ML-HSE06 with spin–orbit coupling gives the In0.25Ga0.75As0.75Sb0.25/InxGa1−xP (x = 0.9375) interface on a (001) InP substrate an estimated energy gap of In0.9375Ga0.0625P of 1.36 eV.
ML-HSE06 with spin–orbit coupling gives the Si1−xGex (x = 0.4375)/Si0.03125Ge0.875Sn0.09375 interface on a (110) GaSb substrate an estimated energy gap of Si0.03125Ge0.875Sn0.09375 of 0.091 eV.
ML-HSE06 with spin–orbit coupling gives the Si1−xGex (x = 0.1875)/Si1−xGex (x = 0.84375) interface on a (110) Si0.25Ge0.75 substrate an estimated energy gap of Si0.15625Ge0.84375 of 0.82 eV.
ML-HSE06 with spin–orbit coupling gives AlAs0.4375Sb0.5625/CdS on InP(001) an estimated energy gap of CdS of 2.06 eV.